Output of a DFT surrogate:

Within ML-r2SCAN+rVV10, the (010) surface of BeIn2Te4 in Pnma, orthorhombic is found to have a surface energy per unit area of 0.4 J/m2.

Within ML-DFT (r2SCAN), the (001) surface of Y3B4 in Immm is found to have a surface energy per unit area of 0.8 J/m2.

The (10-11) surface of Rh5Au3 in R-3m, rhombohedral was studied in ML-DFT (r2SCAN), where its surface energy per unit area equals 1.7 J/m2.

Within ML-DFT (r2SCAN), the (001) surface of IrSiSe in P2_1/c, monoclinic is found to have a surface energy per unit area of 1.2 J/m2.

Within ML-DFT (r2SCAN), the (112) surface of FeSn2SbPd7 in Pmm2, orthorhombic is found to have a surface energy per unit area of 1.1 J/m2.

Within ML-DFT (r2SCAN), the (111) surface of LiY2RuO6 in P2_1/c, monoclinic is found to have a surface energy per unit area of 1.2 J/m2.

Within ML-DFT (r2SCAN), the (40-1) surface of RbAl5Zn3Ir2 in C2/m, monoclinic is found to have a surface energy per unit area of 0.8 J/m2.

Within ML-r2SCAN+rVV10, the (101) surface of Y3WO in Ibam, orthorhombic is found to have a surface energy per unit area of 1.4 J/m2.